Estimates, from a fitted model

# ML-estimated Debye temperature [K]; ML-estimated volume per atom [Å³]; ML-estimated melting point [K]; ML-estimated modulus of compression [GPa]
Ho<sub>4</sub>Ga<sub>23</sub>Ni<sub>6</sub> is 318 16.50 1100 97
Mn<sub>3</sub>SnSi is 374 14.87 1300 93
Fe<sub>2.64</sub>SnO<sub>0.06</sub>Te<sub>1.94</sub> is 199 20.2 1100 40.6
V2Sb19.9I0.3 is 185 27.8 790 46.3
LuGa<sub>2</sub> (space group Fd-3m) is 284 19.50 1500 85
Mn(LaSe<sub>2</sub>)<sub>2</sub> is 224 25.6 1700 61
LaSn<sub>2</sub>Rh<sub>2</sub> is 239 21.1 1800 104
Sr2CuTe0.85W0.15O6 is 394 12.47 1700 129